Approximate values from a learned model (not calculations).

## Zr5In2Au (I4/mcm)
ML-r²SCAN results
remark: probably metallic, and in good metals electrons carry most of the heat
minimum lattice thermal conductivity: 0.64 W/(m K)

## cubic BaSr₃Ti₄O₁₂ (Im3̄m)
ML-r2SCAN+rVV10 results
electron density of states mass: 2.3 m_e

## ZrIr2Ge (P4/mmm)
ML-r²SCAN results
elastic constant (C11): 372 GPa

## Sc2Sn3AuS8 (P212121)
ML-r²SCAN results
Debye temperature of the mean phonon frequency: 350 K

## orthorhombic CeZrAs₂S₂ (Imm2)
ML-r²SCAN results
permittivity at 633 nm (ε1): 9

## orthorhombic ZrTa₃Sb₄ (Pmm2)
ML-r²SCAN results
elastic constant (C13): 80 GPa

## rhombohedral Sr₆Y₆Al₉Ag₇ (R3c)
ML-r²SCAN results
absorption of a small sphere in water (400 to 700 nm): 21 μm²/μm³

## InCl3 (C2/m)
ML-r2SCAN+rVV10 results
electron density of states mass: 0.5 m_e

## Rb2Tl3Pb5F15 (Immm)
ML-r2SCAN shifted to the HSE06 gap results
onset of direct absorption at 10 per μm: 4.9 eV

## SrRbPoCl (R-3m)
ML-r2SCAN+rVV10 results
volume: 39 Å³ per atom

## tetragonal MgHfZrSb (P4/nmm)
ML-r²SCAN results
permittivity at 633 nm (ε1): 5

## triclinic Cu₂CdBeSe₂S₂ (P1̄)
ML-r²SCAN results
Debye temperature of the mean phonon frequency: 389 K

## tetragonal BaTi₅Sb₂P₂IrRh₂ (I4̄m2)
ML-r²SCAN results
transverse sound speed: 2.7 km/s

## orthorhombic YZnAl (Pnma)
ML-r²SCAN results
vibrational free energy (50 K): 31 meV/atom

## monoclinic GdSc₃S₆ (P2₁/m)
ML-r2SCAN and PBEsol results
refractive index: 3.0

## Ba5SbN5 (Pbcm)
ML-r²SCAN results
Young's modulus: 68 GPa